Learned estimates of DFT results for known or invented materials (not calculations):

Compound  Symmetry  System  Functional  Remark  Result
Hf3PdSb7  P21/m  (100) surface  ML-r²SCAN  -  work function 4.6 eV
amorphous SiO2–HfO2–Al2O3–In2O3 (61.5 mol% SiO2, 28.6 mol% HfO2, 6 mol% Al2O3, 3.8 mol% In2O3)  -  -  ML-r2SCAN with HSE06's shift  a learned potential made the glass; this method failed a lab check  predicted Tauc gap 5.7 eV
PdZnAl3  Cmce  (221) surface  ML-r²SCAN  -  work function 4.3 eV
LaGa0.75Sc0.25O3/SrZr0.5Sn0.5O3 interface, (001) orientation, at the in-plane lattice constant of BiScO3  -  -  an ML model of a dielectric-dependent hybrid+SOC  this method failed a lab check  electron barrier from the first layer into the second -0.1 eV